Surrogate-model predictions

crystal, space group, system, functional, result
monoclinic HfO2, P21/c, Lu on Hf's site next to interstitial C, surrogate HSE06, "energy lowering upon pairing, Lu_Hf(-1) + C_i(+4) → Lu_Hf–C_i(+3) 1.21 eV"
4H-SiC, -, nearest-neighbour configuration of Te on the C sublattice and S occupying one C site, ML-predicted HSE06, fixed-charge binding energy for S_C(+2) + Te_C(+2) → S_C–Te_C(+4) -1.71 eV
monoclinic ZrO2, -, Mg replacing a Zr atom beside As in place of one O atom, surrogate HSE06, binding energy of the +3 complex 3.88 eV